formula & symmetry & method & result \\
\hline
Ag2BaO2 & C2/c & ML-r²SCAN & optical dielectric constant calculated with r2SCAN 5.3 \\
orthorhombic NaLa(BH4)4 & Cmcm & ML-HSE & high-frequency dielectric constant ε∞ 2.5 \\
monoclinic MgFeF5 & C2/c & ML-r²SCAN & optical dielectric constant calculated with r2SCAN 2.4 \\
Cu3AlGeS5 & Cm & ML-r²SCAN & optical dielectric constant calculated with r2SCAN 9 \\
triclinic SrAg2ZnF8 & P-1 & ML-r2SCAN and HSE06 & high-frequency dielectric constant ε∞ 2.7 \\
LuAl2Cu3Se4S2 & R-3 & ML-r2SCANh & high-frequency dielectric constant ε∞ 6.5 \\
Sr2CO4 & I4/mmm & ML-r²SCAN & optical dielectric constant calculated with r2SCAN 3.1 \\
MgAl3GeN5 & Pc & ML-HSE & high-frequency dielectric constant ε∞ 4.3 \\
SrTiN2 & P4/nmm & ML-r²SCAN & high-frequency dielectric constant ε∞ 7.1 \\
MgCdSe2 & Pnma & ML-r2SCAN and r2SCAN+rVV10 & high-frequency dielectric constant ε∞ 5.2 \\
Mg2Mn(PO4)2 & P21/c & ML-HSE & high-frequency dielectric constant ε∞ 2.5 \\
Mg3CuIrO6 & C2/c & ML-HSE & high-frequency dielectric constant ε∞ 4.5 \\
double perovskite Ba2CaIrO6 & - & ML-HSE & high-frequency dielectric constant ε∞ 4.9 \\
monoclinic ScAlTlCNO & C2 & ML-r2SCANh & high-frequency dielectric constant ε∞ 7.3 \\
SrSO4 & R3m & ML-r²SCAN & optical dielectric constant calculated with r2SCAN 2.4 \\
rhombohedral bismuth titanate & R-3 & ML-r²SCAN & high-frequency dielectric constant ε∞ 7.0 \\
Y2ScAlO6 & P21/c & ML-r²SCAN & high-frequency dielectric constant ε∞ 4.1 \\
orthorhombic Rb3W(NO3)Cl4 & Pnma & ML-r2SCAN+U and HSE06 & high-frequency dielectric constant ε∞ 2.5 \\
tetragonal Ba4Ti3PtO12 & P4/m & ML-r2SCAN+U and HSE06 & high-frequency dielectric constant ε∞ 5.3 \\
BiCl3 & C2/m & ML-HSE & high-frequency dielectric constant ε∞ 3.8 \\
Ga2Ti2NpF13 & P-1 & ML-r²SCAN & optical dielectric constant calculated with r2SCAN 2.9 \\
triclinic La3AgO6 & P-1 & ML-r2SCAN+U & high-frequency dielectric constant ε∞ 5.0 \\
triclinic Mg2FeO5 & P-1 & ML-r2SCAN+U and HSE06 & high-frequency dielectric constant ε∞ 4.1 \\
Ba2SnB6O12 & R-3 & ML-r2SCAN+U and HSE06 & high-frequency dielectric constant ε∞ 3.0 \\
orthorhombic Na7VO6 & Pna21 & ML-HSE06, on the structure from r2SCAN & ε∞ (HSE06) 2.6 \\
Ac3BiO7 & Cmcm & ML-r²SCAN & optical dielectric constant calculated with r2SCAN 4.5 \\
monoclinic Sc3NbSn3O13 & P2 & ML-HSE & high-frequency dielectric constant ε∞ 4.2 \\
orthorhombic RbYCdSe3 & Cmcm & ML-HSE & high-frequency dielectric constant ε∞ 5.0 \\
tetragonal TiV2ZnNi5O13 & P4122 & ML-HSE06, on the structure from r2SCAN+U & ε∞ (HSE06) 5.2 \\
La2Tc2O7 & Fd-3m & ML-r²SCAN & high-frequency dielectric constant ε∞ 6.2 \\
orthorhombic MgBeAs4 & C2221 & ML-HSEsol & high-frequency dielectric constant ε∞ 11 \\
monoclinic SrCu2SiSe4 & C2 & ML-r²SCAN & optical dielectric constant calculated with r2SCAN 6.9 \\